the tantalum molybdenum lead sulfide Ta₄MoPb₆S₄ (space group I4/mmm) was studied in ML-r2SCAN+rVV10, where its elastic constant C33 equals 92 GPa. Within ML-DFT-r2SCAN, the magnesium zinc aluminum nitride Mg₂ZnAlN₃ (space group P1̄) (at 300 K) is found to have a heat-capacity-weighted anharmonic linewidth (% of frequency) of 1.70. BeZn2Hg3S6 (space group C2/m) was studied in ML-DFT-r2SCAN, where its m*_DOS,h equals 1.58 m₀. Within ML-r2SCAN+rVV10, In₃Al₃SiS₈ (space group C2) is found to have a ρ_calc of 3.23 g/cm3. Nb₅V intermetallic (space group C2/m) was studied in ML-DFT-r2SCAN, where its root-mean-square Fermi velocity equals 3.44 ×10⁵ m/s. Within ML-r2SCAN shifted to the HSE06 gap, the magnesium mercury sulfide MgHgS₂ (space group R3m) is found to have an index of refraction n for 589 nm light of 2.60. Within ML-DFT-r2SCAN, Au₈Zn intermetallic (space group I4/mmm) is found to have an elastic constant C11 of 177 GPa. Cd3Ga2Bi (space group Imma) was studied in ML-DFT-r2SCAN, where its ε2^inter(5 eV) equals 2.44.